Estimated by a model fitted to DFT

When a complex of La at a Zr site and W replacing a Zr atom in monoclinic ZrO2 (P21/c) is calculated with ML-HSE06, the binding energy, neutral complex from neutral partners is 3.19 eV.
We ran surrogate HSE06 on P on Si's site next to Sb on C's site in 4H-SiC (P63mc) and found that its binding energy of the pair in charge state 0 is 0.73 eV.
When Li on Ge's site next to P on Ge's site in SiGe, ordered as zinc blende (the real alloy is random) is calculated with ML-HSE06, the binding energy (positive if they attract) (Fermi level at the valence band's top) is 0.57 eV.
When Al occupying one Ga site next to O on the Ga sublattice in β-Ga2O3 is calculated with ML-predicted HSE06, the energy gain upon Al_Ga(0) + O_Ga(+2) → Al_Ga–O_Ga(+2) is 0.19 eV.
We ran estimated HSE06 on a complex of the In-on-Sc substitution and substitutional Zr on the Sc site at nearest-neighbour separation in bixbyite Sc2O3 and found that its neutral-state association energy is 0.13 eV.
When a complex of the Sr-on-Si substitution and F at an interstitial site at nearest-neighbour separation in HfSiO4 (I41/amd) is calculated with estimated HSE06, the complex binding energy with E_F at the valence band's top is 0.9 eV.
When an extra, interstitial Mn atom beside La at a Hf site in polar orthorhombic HfO2 is calculated with ML-estimated HSE06, the binding energy for E_F pinned at the conduction band's bottom is 0.08 eV.
When a P atom occupying an In site beside an Al atom occupying an In site in bixbyite In2O3 (Ia-3) is calculated with surrogate HSE06, the binding energy with pair and constituents neutral is 0.24 eV.
We ran estimated HSE06 on the Ni_i defect as a nearest neighbour of interstitial Mn in diamond cubic Si (Fd-3m) and found that its binding energy (positive if they attract) (between neutral defects) is 0.34 eV.
We ran surrogate HSE06 on the nearest-neighbour pair of Cl at an interstitial site and the Co_i defect in bixbyite Y2O3 and found that its binding energy of the +2 complex is 0.48 eV.
When a H interstitial beside Te at a Ge site in germanium is calculated with ML-predicted HSE06, the charge-neutral pair binding energy is 1.82 eV.
We ran ML-estimated HSE06 on substitutional phosphorus on the oxygen sublattice next to sulfur on the oxygen site in rutile SnO2 (P42/mnm) and found that its binding energy evaluated at mid-gap is 1.1 eV.